Estimated by a model fitted to DFT

1. film of Pnma Pt₂Ge₃ (100) on P6₃/mmc molybdenum ditelluride (0001): surrogate r2SCAN+rVV10 (remark: this method failed a lab check: work of separation) work per unit area to separate the interface into two free surfaces 1.01 J m⁻²
2. film of scandium (0001) on potassium chloride (110) (rock salt type): surrogate r2SCAN+rVV10 (remark: this method failed a lab check: a work of adhesion's change between two substrates) reversible work per unit area to separate the interface into two free surfaces 0.72 J m⁻²
3. film of Pnma iridium monosilicide (101) on C2/m tantalum diarsenide (101̄): surrogate r2SCAN+rVV10 work per unit area to separate the interface into two free surfaces 2.83 J m⁻²
4. film of P6₃/mmc nickel antimonide (101̄1) on Fd3̄m germanium (100): surrogate r2SCAN+rVV10 (remark: this method failed a lab check: work of separation) work per unit area to separate the interface into two free surfaces 2.36 J m⁻²
5. film of Cmcm zirconium disilicide (010) on R3̄m molybdenum diboride (101̄4): surrogate r2SCAN+rVV10 work per unit area to separate the interface into two free surfaces 3.24 J m⁻²
6. film of P6₃mc aluminum nitride (101̄0) on I4₁/amd calcium chromate (100): surrogate r2SCAN+rVV10 work per unit area to separate the interface into two free surfaces 0.95 J m⁻²
7. film of P4/mmm CoPt (100) on P6₃/mmc lanthanum (0001): surrogate r2SCAN+rVV10 work per unit area to separate the interface into two free surfaces 4.21 J m⁻²
8. film of Fd3̄m LuRh₂ (100) on Cmcm indium phosphate (011): surrogate r2SCAN+rVV10 (remark: this method failed a lab check: work of separation) work per unit area to separate the interface into two free surfaces 2.67 J m⁻²